Within ML-r2SCAN+rVV10, a PtS₂(0001) (P3̄m1)/KF(100) (Fm3̄m) junction is found to have an interface dipole of 0.36 eV.

Within ML-r2SCAN+rVV10, an As₂Te₃(001) (C2/m)/AlGa₃N₄(010) (Cm) [wurtzite (11-20)] junction is found to have an interface dipole of -0.20 eV.

I41/amd YSi2(001) on P42/nmc HfO2(001), fit 2 was studied in ML-r2SCAN+rVV10, where its interface dipole equals 0.31 eV.

a Cu(110) (Fm3̄m)/CaH₂(001) (Pnma) junction was studied in ML-r2SCAN+rVV10, where its interface dipole equals 2.36 eV.

P42/mnm TiO2(101) on Pbcn AlTaO4(010) was studied in ML-r2SCAN+rVV10, where its interface dipole equals 0.21 eV.

Within ML-r2SCAN+rVV10, an Ag₂GeO₃(010) (P2₁2₁2₁)/GaS(0001) (P6₃/mmc) junction is found to have an interface dipole of 0.81 eV.

a Cd(0001) (P6₃/mmc)/CdCN₂(011̄2) (R3̄m) junction was studied in ML-r2SCAN+rVV10, where its interface dipole equals -0.10 eV.

a Pb₂ZrTiO₆(110) (I4mm) [perovskite (100)]/Co₃O₄(110) (Fd3̄m) junction was studied in ML-r2SCAN+rVV10, where its interface dipole equals -0.51 eV.